{"compound": "Si-Nb-Ga-O glass (cation ratio Si:Nb:Ga = 87:7:6)", "method": "ML-r²SCAN+rVV10", "remark": "a learned potential made the glass", "elastic modulus (E) [GPa]": 63}
{"compound": "Sr3BiN(110) (Pm-3m) on top of zinc sulfide (110) (F-43m)", "method": "ML-r²SCAN+rVV10 with HSE06 band edges", "valence band offset Ev(Sr3BiN) − Ev(ZnS) [eV]": 3.20}
{"compound": "KNbO3/LaAl0.75Y0.25O3 on La0.5Y0.5ScO3(001)", "method": "an ML model of a dielectric-dependent hybrid+SOC", "remark": "this method failed a lab check", "conduction band offset Ec(LaAl0.75Y0.25O3) − Ec(KNbO3) [eV]": 3.24}
{"compound": "Mg in Cu at 650 K", "method": "ML-r2SCAN meta-GGA", "ΔG_seg (bulk → GB) [eV]": -0.46}
{"compound": "CaNd2Ga2O7", "space_group": "Cmc2_1, no. 36", "method": "ML-r²SCAN+U, with HSE06's ε∞", "static relative permittivity": 19.8}
{"compound": "Ga2SiO4F2", "space_group": "Pnma, no. 62", "method": "ML-HSE06 hybrid DFT", "ion-clamped dielectric constant": 2.83}
{"compound": "Rb2PdGe2S6", "space_group": "Immm, no. 71", "method": "ML-r²SCAN and r²SCAN+rVV10", "static relative permittivity": 6.7}
{"compound": "Ag", "space_group": "P6_3/mmc, no. 194", "system": "dilute Zr impurity", "method": "ML-r2SCAN meta-GGA", "ΔH_sol (elemental solute reference) [eV]": 0.44}
{"compound": "RbGe2Se4", "space_group": "P-1, no. 2", "system": "neutral Se vacancy (VSe), μ_Se at the Se-rich limit", "method": "ML-r²SCAN+rVV10", "formation energy E_f [eV]": 1.07}
{"compound": "cesium lead fluoride (100) (Pm-3m) on top of SrZn2As2(0001) (P-3m1)", "method": "ML-r²SCAN+rVV10 with HSE06 band edges", "valence band offset Ev(CsPbF3) − Ev(SrZn2As2) [eV]": -1.35}
{"compound": "GaSiS3", "space_group": "P-31m, no. 162", "method": "ML-r²SCAN+rVV10", "remark": "without LO-TO splitting", "highest phonon wavenumber at q = 0 (without LO–TO splitting) [cm-1]": 592}
{"compound": "Hf2ON2", "space_group": "I4/mmm", "system": "Al on Hf's site, in the growth that favours it most", "method": "ML-r²SCAN with HSE06 band edges", "remark": "further charges may be stable", "E_form (EF at midgap) [eV]": 2.65}